# Output of a DFT surrogate for possibly hypothetical materials

ML-DD-r²SCANH with spin-orbit coupling run on Ca₆YAl(BO₃)₆ (R-3, rhombohedral) finished: excess of the smallest direct bandgap over the fundamental bandgap at the DD-r2SCANH level = 0.043 eV
ML-DD-r²SCANH with spin-orbit coupling run on Mo(TeO₃)₂ (Pa-3, cubic) finished: excess of the smallest direct bandgap over the fundamental bandgap at the DD-r2SCANH level = 0.033 eV
ML-DD-r²SCANH with spin-orbit coupling run on RbCuMo₂V₂O₁₂ (Cmmm, orthorhombic) finished: excess of the smallest direct bandgap over the fundamental bandgap at the DD-r2SCANH level = 0.037 eV
ML-DD-r²SCANH with spin-orbit coupling run on Cd6Te5S (P-421m) finished: excess of the smallest direct bandgap over the fundamental bandgap at the DD-r2SCANH level = 0.001 eV
ML-DD-r²SCANH with spin-orbit coupling run on BaMn₅O₁₁ (P2₁/c, monoclinic) finished: excess of the smallest direct bandgap over the fundamental bandgap at the DD-r2SCANH level = 0.025 eV
ML-DD-r²SCANH with spin-orbit coupling run on Ag₄P₃S₄ (P-1, triclinic) finished: excess of the smallest direct bandgap over the fundamental bandgap at the DD-r2SCANH level = 0.197 eV
ML-DD-r²SCANH with spin-orbit coupling run on Hf₂Cu₂Pb₃O₁₃ (Pmma, orthorhombic) finished: excess of the smallest direct bandgap over the fundamental bandgap at the DD-r2SCANH level = 0.047 eV
ML-DD-r²SCANH with spin-orbit coupling run on SrLaPr₃O₇ (Cmm2, orthorhombic) (remark: 4f levels left out) finished: excess of the smallest direct bandgap over the fundamental bandgap at the DD-r2SCANH level = 0.055 eV